# Estimates from a network trained on simulations for possibly hypothetical materials

face-centered cubic silver, dilute solid solution of iridium; ML-r2SCAN meta-GGA; ΔH_sol (elemental solute reference): 1.64 eV
body-centered tetragonal indium, dilute solid solution of arsenic; ML-r2SCAN meta-GGA; ΔH_sol (elemental solute reference): 0.44 eV
Ni [Fm-3m], dilute W solute; ML-r2SCAN meta-GGA; ΔH_sol (elemental solute reference): -0.06 eV